Surrogate-model predictions

Calculations on a Pm3̄m HoMg(110)/P4/mmm FePt(001) stack with surrogate r²SCAN+rVV10 yield an interfacial work of separation of 3.8 J m-2.
With surrogate r²SCAN+rVV10, we obtain for Ag(001) on Zr-ended ZrB2(0001) (aluminium diboride structure) (remark: this method has passed no lab check, and failed one on pairs that react) an interfacial work of separation of 3.3 J m-2.
With surrogate r²SCAN+rVV10, we obtain for a P6₃/mmc Sr(0001)/Pm3̄m RbCaF₃(100) stack (remark: this method failed a lab check: work of separation) an interfacial work of separation of 0.3 J m-2.
Calculations on an Im3̄m Fe(100)/C2/m NbSb₂(201̄) stack with surrogate r²SCAN+rVV10 yield an interfacial work of separation of 2.8 J m-2.
Calculations on a Pm3̄m NbIr₃(110)/P4/mbm YB₄(100) stack with surrogate r²SCAN+rVV10 yield an interfacial work of separation of 4.3 J m-2.
Calculations on a Pm3̄m ScPt₃(100)/P6₃/mmc Ti₂GaC(0001) stack with surrogate r²SCAN+rVV10 yield an interfacial work of separation of 5.6 J m-2.
With surrogate r²SCAN+rVV10, we obtain for Fm-3m Ca(100) on Fm-3m Ir(110) an interfacial work of separation of 3.6 J m-2.
With surrogate r²SCAN+rVV10, we obtain for Pm-3m TiRe(111) on Cmc21 Ag5SbS4(110) (remark: this method failed a lab check: work of separation) an interfacial work of separation of 3 J m-2.